Compound & Space group & System & Method & Remark & Ionization energy [eV] \\
\hline
MgTa2O6 & P42/mnm & (110) surface, from the bulk band edges & ML-r²SCAN & - & 7.87 \\
NaNiRuO6 & C2/c & (010) surface, from the bulk band edges & ML-HSE & - & 7.21 \\
CuNpTe₂ & P2₁/c, monoclinic & (001) facet, from the bulk band edges & ML-r²SCAN & - & 4.61 \\
Cs₂NaFe(CN)₆ & P2₁/c, monoclinic & (001) facet, from the bulk band edges & ML-r²SCAN & - & 6.21 \\
La2MnZrS6 & P21/c & (10-1) surface, from the bulk band edges & ML-r²SCAN+rVV10 & - & 5.47 \\
BeCdSi₂Sb₄ & I4̄, tetragonal & (100) facet, from the bulk band edges & ML-HSE & - & 4.83 \\
HgBe₄Te₄ & R3m, rhombohedral & (011̄5) facet, from the bulk band edges & ML-r²SCAN+rVV10 & - & 4.82 \\
Mg₅Te₄S & P222₁, orthorhombic & (110) facet, from the bulk band edges & ML-r²SCAN & - & 6.13 \\
LaLuO₃ & P2₁/m, monoclinic & (001) facet, from the bulk band edges & ML-HSE & - & 5.95 \\
NaPt₂S₃ & P3̄m1, trigonal & (0001) facet, from the bulk band edges & ML-r²SCAN & - & 4.23 \\
ZnMnO₂ & P3m1, trigonal & (0001) facet, from the bulk band edges & ML-r²SCAN+U & - & 5.02 \\
Ga₄Sb₃As & P4̄3m, cubic & (210) facet, from the bulk band edges & ML-r²SCAN+rVV10 & - & 4.59 \\
GeBr₂ & P3̄m1, trigonal & (101̄0) facet, from the bulk band edges & ML-r²SCAN+rVV10 & - & 6.22 \\
SiGe₈Te₇S₂O & P6₃mc, hexagonal & (101̄0) facet, from the bulk band edges & ML-HSE & - & 5.02 \\
LiAlO₂ & P6₃/mmc, hexagonal & (213̄0) facet, from the bulk band edges & ML-HSE & - & 7.39 \\
SrPd2S3 & P41212 & (210) surface, from the bulk band edges & ML-HSE & - & 5.79 \\
FeH₁₁C₈O₅ & P4₂/mmc, tetragonal & (112) facet, from the bulk band edges & ML-HSE & - & 6.84 \\
LiCuGaF6 & P-31c & (0001) surface, from the bulk band edges & ML-r²SCAN & - & 7.92 \\
SrMnO3 & P63/mmc & (10-10) surface, from the bulk band edges & ML-r²SCAN+U & - & 4.82 \\
In2P3N7 & C2/c & (110) surface, from the bulk band edges & ML-r²SCAN & - & 5.88 \\
Ra₂RuF₈ & C2/m, monoclinic & (101̄) facet, from the bulk band edges & ML-r²SCAN & - & 6.09 \\
Hf3S3N2 & Cmcm & (100) surface, from the bulk band edges & ML-HSE & - & 5.99 \\
Rb₂Zn₁₃Se₁₄ & P4̄m2, tetragonal & (112) facet, from the bulk band edges & ML-r²SCAN+rVV10 & - & 5.36 \\
Y₂GeO₅ & Cmcm, orthorhombic & (010) facet, from the bulk band edges & ML-r²SCAN & - & 7.09 \\
MnSn₇O₁₆ & Immm, orthorhombic & (001) facet, from the bulk band edges & ML-r²SCAN & - & 7.72 \\
CsH₃As₄O₁₂ & P1, triclinic & (001) facet, from the bulk band edges & ML-r²SCAN & - & 7.32 \\
Sm₃LiO₆ & P6̄2m, hexagonal & (101̄1) facet, from the bulk band edges & ML-HSE & 4f levels left out & 5.75 \\
LaCuTa2O7Br & P4/mmm & (001) surface, from the bulk band edges & ML-r²SCAN & - & 7.02 \\
Ba2Sr6Nb4In3GaO24 & P-1 & (1-12) surface, from the bulk band edges & ML-HSE & - & 7.20 \\
GeTe & Cmc2₁, orthorhombic & (130) facet, from the bulk band edges & ML-r²SCAN+rVV10 & - & 4.66 \\
LuCl₃ & R3̄c, rhombohedral & (011̄2) facet, from the bulk band edges & ML-HSE & - & 9.23 \\
MnSn₄(PO₄)₆ & R3̄, rhombohedral & (101̄7) facet, from the bulk band edges & ML-HSE & - & 9.18 \\